Calculated results with some random noise added

| Crystal | Symmetry | Case | Method | Remark | Result |
|---|---|---|---|---|---|
| cubic yttrium(III) oxide | Ia3̄ | O-Zr pair (Oᵢ–Zr_Y) | approximate HSE06 hybrid DFT | - | pair binding energy for neutral defects (positive if bound) 2.4 eV |
| monoclinic ZrO2 | P21/c | Ga on Zr's site next to interstitial F | approximate HSE06 hybrid DFT | F_i can rearrange into a lower defect | pair binding energy for (Ga_Zr–Fᵢ)′′ formed from Ga_Zr′ + Fᵢ′ (positive if bound) -0.18 eV |
| hexagonal lanthanum(III) oxide | - | Hf-Hf pair (HfLa–HfLa) | approximate HSE06 hybrid DFT | - | pair binding energy for Fermi level at the host's own trapped hole's level (positive if bound) 0.19 eV |
| Ge (germanium) | - | C-B pair (CGe–BGe) | approximate HSE06 hybrid DFT | - | pair binding energy for Fermi level at the valence band maximum (positive if bound) -0.76 eV |
| wurtzite AlN | P63mc | Be on Al's site next to Li on Al's site | approximate HSE06 hybrid DFT | - | pair binding energy for (Be_Al–Li_Al)× formed from Be_Al× + Li_Al× (positive if bound) 0.42 eV |
| monoclinic gallia | - | Sn-Li pair (SnGa–LiGa) | approximate HSE06 hybrid DFT | - | pair binding energy for neutral defects (positive if bound) 3.77 eV |
| 2H-tungsten diselenide | - | vacancy-Mo pair (VSe–MoW) | approximate HSE06 hybrid DFT | - | pair binding energy for Fermi level in the middle of the gap (positive if bound) 0.21 eV |
| Si (silicon) | - | Pt-N pair (PtSi–NSi) | approximate HSE06 hybrid DFT | - | pair binding energy for (N_Si–Pt_Si)• formed from N_Si• + Pt_Si× (positive if bound) 1.43 eV |
| alpha-aluminium oxide | R3̄c | Zn-C pair (ZnAl–CAl) | approximate HSE06 hybrid DFT | C_Al–Zn_Al(-3) has rearranged away from the named sites; the host may rearrange around C_Al–Zn_Al(-3); the host may rearrange around C_Al(-2) | pair binding energy for (C_Al–Zn_Al)′′′ formed from C_Al′′ + Zn_Al′ (positive if bound) 0.44 eV |
| α-quartz SiO2 | P3221 | As on Si's site next to C on O's site | approximate HSE06 hybrid DFT | As_Si–C_O(+4) may not be converged; As_Si–C_O can rearrange into a lower defect; the host may rearrange around As_Si–C_O(+4) | pair binding energy for (As_Si–C_O)•••• formed from As_Si• + C_O•• + h⁺ (positive if bound) -0.01 eV |
| zircon (ZrSiO₄) | - | vacancy-La pair (VO–LaZr) | approximate HSE06 hybrid DFT | - | pair binding energy for Fermi level at the valence band maximum (positive if bound) 0.77 eV |
| zinc-blende SiGe | F-43m | C on Si's site next to Sn on Ge's site, an ordered alloy | approximate HSE06 hybrid DFT | C_Si–Sn_Ge(0) can rearrange into a lower defect; C_Si(0) can rearrange into a lower defect; Sn_Ge(0) can rearrange into a lower defect | pair binding energy for Fermi level at the conduction band minimum (positive if bound) 0.41 eV |
| AlAs (aluminum arsenide) | - | H-Be pair (Hᵢ–Be_Al) | approximate HSE06 hybrid DFT | - | pair binding energy for neutral defects (positive if bound) 2.3 eV |
| BN (boron nitride) | F4̄3m | S-O pair (SN–ON) | approximate HSE06 hybrid DFT | - | pair binding energy for (O_N–S_N)•• formed from O_N• + S_N• (positive if bound) -0.73 eV |
| ordered Hf₀.₅Zr₀.₅O₂ | Pc | Sc-Al pair (ScHf–AlZr), alloy with ordered site occupancy | approximate HSE06 hybrid DFT | the host may rearrange around Al_Zr–Sc_Hf(0); Al_Zr–Sc_Hf can rearrange into a lower defect | pair binding energy for neutral defects (positive if bound) 1.04 eV |
| monoclinic hafnium dioxide | - | Ta-Sn pair (TaHf–SnHf) | approximate HSE06 hybrid DFT | some electrons of Sn_Hf–Ta_Hf(-3) may be the host's own | pair binding energy for (Sn_Hf–Ta_Hf)′′′ formed from Sn_Hf′′ + Ta_Hf′ (positive if bound) -0.21 eV |